Predictions of a model fitted to DFT for possibly hypothetical materials (not calculations)

ML-r²SCAN predicts that a BaSb/a-ZrO<sub>2</sub> stack (remark: a learned potential made the glass; this method failed a lab check) has an EWF of 3.61 eV.

ML-r²SCAN predicts that a Be<sub>3</sub>Al/a-Al<sub>2</sub>O<sub>3</sub> stack (remark: a learned potential made the glass; this method failed a lab check) has an EWF of 3.62 eV.

ML-r²SCAN predicts that a crystalline HfZrN<sub>2</sub>/a-HfSiO<sub>4</sub> stack, with 7 O/nm² at the interface (remark: a learned potential made the glass; this method failed a lab check) has an EWF of 4.52 eV.

ML-r²SCAN gives a NiZn/a-ZrO<sub>2</sub> stack (remark: a learned potential made the glass; this method failed a lab check) an EWF of 3.93 eV.

ML-r²SCAN gives crystalline PtRu on amorphous HfSiO4 with 7 O/nm² between them (remark: a learned potential made the glass; this method failed a lab check) an EWF of 6.42 eV.

ML-r²SCAN gives Rh3Al on amorphous HfSiO4 (remark: a learned potential made the glass; this method failed a lab check) an EWF of 4.73 eV.

ML-r²SCAN gives a Zr/a-ZrO<sub>2</sub> stack, with 7 O/nm² at the interface (remark: a learned potential made the glass; this method failed a lab check) an EWF of 3.55 eV.

ML-r²SCAN gives a crystalline Hf<sub>3</sub>W/a-Al<sub>2</sub>O<sub>3</sub> stack (remark: a learned potential made the glass; this method failed a lab check) an EWF of 3.65 eV.

ML-r²SCAN predicts that an Au<sub>3</sub>La/a-HfO<sub>2</sub> stack, with 2 O/nm² at the interface (remark: a learned potential made the glass; this method failed a lab check) has an EWF of 4.06 eV.

ML-r²SCAN predicts that an In<sub>3</sub>Mn/a-HfO<sub>2</sub> stack (remark: a learned potential made the glass; this method failed a lab check) has an EWF of 3.98 eV.

ML-r²SCAN gives a crystalline NbZr/a-Al<sub>2</sub>O<sub>3</sub> stack (remark: a learned potential made the glass; this method failed a lab check) an EWF of 3.70 eV.

ML-r²SCAN gives a CuNb/a-HfO<sub>2</sub> stack (remark: a learned potential made the glass; this method failed a lab check) an EWF of 3.88 eV.

ML-r²SCAN gives a crystalline Ti<sub>3</sub>V/a-Al<sub>2</sub>O<sub>3</sub> stack (remark: a learned potential made the glass; this method failed a lab check) an EWF of 3.67 eV.

ML-r²SCAN predicts that crystalline Au3Ta on amorphous Al2O3 with 7 O/nm² between them (remark: a learned potential made the glass; this method failed a lab check) has an EWF of 5.66 eV.

ML-r²SCAN predicts that a largely disordered AlCd/a-Al<sub>2</sub>O<sub>3</sub> stack (remark: a learned potential made the glass; this method failed a lab check) has an EWF of 3.66 eV.

ML-r²SCAN gives a Si<sub>3</sub>Tl/a-HfSiO<sub>4</sub> stack (remark: a learned potential made the glass; this method failed a lab check) an EWF of 4.10 eV.

ML-r²SCAN predicts that a Ru<sub>3</sub>Ta/a-HfO<sub>2</sub> stack, with 4.5 O/nm² at the interface (remark: a learned potential made the glass; this method failed a lab check) has an EWF of 4.55 eV.

ML-r²SCAN gives a Sr<sub>3</sub>Ga/a-ZrO<sub>2</sub> stack (remark: a learned potential made the glass; this method failed a lab check) an EWF of 3.52 eV.

ML-r²SCAN gives a largely disordered Ir<sub>3</sub>Y/a-ZrO<sub>2</sub> stack, with 4.5 O/nm² at the interface (remark: a learned potential made the glass; this method failed a lab check) an EWF of 4.42 eV.

ML-r²SCAN predicts that an InRe/a-Al<sub>2</sub>O<sub>3</sub> stack (remark: a learned potential made the glass; this method failed a lab check) has an EWF of 4.11 eV.

ML-r²SCAN predicts that an IrSn/a-HfO<sub>2</sub> stack (remark: a learned potential made the glass; this method failed a lab check) has an EWF of 4.34 eV.

ML-r²SCAN predicts that a BaBi/a-ZrO<sub>2</sub> stack (remark: a learned potential made the glass; this method failed a lab check) has an EWF of 3.59 eV.

ML-r²SCAN gives NbY on amorphous Al2O3 (remark: a learned potential made the glass; this method failed a lab check) an EWF of 3.39 eV.

ML-r²SCAN gives a NbNi/a-ZrO<sub>2</sub> stack (remark: a learned potential made the glass; this method failed a lab check) an EWF of 4.00 eV.

ML-r²SCAN gives a crystalline YTiN<sub>2</sub>/a-Al<sub>2</sub>O<sub>3</sub> stack, with 2 O/nm² at the interface (remark: a learned potential made the glass; this method failed a lab check) an EWF of 3.96 eV.

ML-r²SCAN gives a largely disordered AlAu/a-HfSiO<sub>4</sub> stack (remark: a learned potential made the glass; this method failed a lab check) an EWF of 4.13 eV.

ML-r²SCAN predicts that Au3Ta on amorphous ZrO2 with 7 O/nm² between them (remark: a learned potential made the glass; this method failed a lab check) has an EWF of 5.16 eV.

ML-r²SCAN gives a crystalline V/a-HfSiO<sub>4</sub> stack (remark: a learned potential made the glass; this method failed a lab check) an EWF of 4.06 eV.

ML-r²SCAN gives a Hf<sub>3</sub>Co/a-SiO<sub>2</sub> stack (remark: a learned potential made the glass; this method failed a lab check) an EWF of 3.65 eV.

ML-r²SCAN gives a crystalline MoScN<sub>2</sub>/a-Al<sub>2</sub>O<sub>3</sub> stack, with 2 O/nm² at the interface (remark: a learned potential made the glass; this method failed a lab check) an EWF of 4.80 eV.

ML-r²SCAN predicts that a crystalline TiTaC<sub>2</sub>/a-HfO<sub>2</sub> stack, with 2 O/nm² at the interface (remark: a learned potential made the glass; this method failed a lab check) has an EWF of 5.27 eV.

ML-r²SCAN gives a Hf<sub>3</sub>Ru/a-Al<sub>2</sub>O<sub>3</sub> stack (remark: a learned potential made the glass; this method failed a lab check) an EWF of 3.68 eV.